Q: What does ML-r²SCAN with HSE06 band edges give for InP(001) covered by NbGa3 (remark: this method failed a lab check)?
A: The Ec − EF at the interface is 0.31 eV.

Q: What does ML-HSE06 + SOC give for the interface of Al0.0625Ga0.9375As0.5P0.5 with GaAsP (P fraction 0.1875) (substrate: GaAs(110)) (remark: this method failed a lab check)?
A: The hole barrier from Al0.0625Ga0.9375As0.5P0.5 into GaAs0.8125P0.1875 is -0.14 eV.

Task: estimate the ML-r²SCAN+rVV10 with HSE06 band edges result for substitutional Si on the Ga site in Ga7AlSb8 (No. 216) (in the growth that favours it most) (remark: further charges may be stable).
Answer: defect formation energy at mid-gap 0.76 eV

Task: estimate the ML-r²SCAN+rVV10 result for Bi4CdTe7 (No. 164) (remark: without LO-TO splitting).
Answer: highest Γ-point phonon frequency 151 cm^-1